Calculated results with some random noise added

Within approximate hybrid DFT (HSE06), C on S's site next to a vacancy of S in 2H-MoS2 [P63/mmc] is found to have a (1-/2-) defect level above the top of the valence band of 0.9 eV.